Machine-learning estimates, not calculations

zinc-blende GaAs, B_Ga-Fe_Ga complex; surrogate HSE06; stabilization energy of the pair in B_Ga(0) + Fe_Ga(-1) → B_Ga–Fe_Ga(-1): 0.02 eV
m-HfO2, nearest-neighbour configuration of a single Lu atom replacing Hf and the V_Hf defect; ML-estimated HSE06 (remark: shallow levels aren't counted); energy of the 0/-1 transition below the conduction band bottom: 4.59 eV
alpha-Al2O3, Ta on Al's site next to interstitial Cu; ML-estimated HSE06 (remark: shallow levels aren't counted); CBM-referenced depth of ε(+2/+1): 3.02 eV
beta-Ga2O3, single Li interstitial with interstitial Li as its nearest neighbour; ML-estimated HSE06; fixed-charge binding energy for Li_i(+1) + Li_i(+1) → Li_i–Li_i(+2): -0.19 eV
HfZrO4 (space group Pc), nearest-neighbour pair of O at an interstitial site and a single P atom replacing Hf, an ordered alloy; ML-estimated HSE06 (remark: shallow levels aren't counted); CBM-referenced depth of ε(-1/-3): 1.07 eV
SiGe, ordered as zinc blende (the real alloy is random), Mg on Ge's site next to interstitial H; ML-predicted HSE06; binding energy (positive if they attract) (Mg_Ge(-2) + H_i(+1) → Mg_Ge–H_i(-1)): 1.35 eV
rutile SnO2 (space group P42/mnm), Hf at a Sn site next to interstitial Li; ML-estimated HSE06; binding energy for Hf_Sn(0) + Li_i(+1) → Hf_Sn–Li_i(+1): 0.1 eV
zinc-blende ZnS, Cl_S-P_Zn complex; ML-predicted HSE06 (remark: shallow levels aren't counted); position of the +2/0 level above the VBM: 1.64 eV
fluorite CaF2, complex of C replacing a F atom and Ga at a F site; ML-HSE06 (remark: shallow levels aren't counted); +1/0 level below the conduction band minimum: 3.85 eV
monoclinic ZrO2, F substituting for O as a nearest neighbour of an extra Be atom between lattice sites; ML-estimated HSE06; binding energy (positive if they attract) (F_O(+1) + Be_i(0) → F_O–Be_i(+1)): 0.12 eV
ZrN, Zr-site P with an adjacent Zr vacancy, rock-salt; surrogate r2SCAN; rate-limiting migration barrier: 2.91 eV
zinc-blende GaP, Si on Ga's site next to interstitial Mn; ML-HSE06; binding energy when E_F lies at the valence band's top: -0.79 eV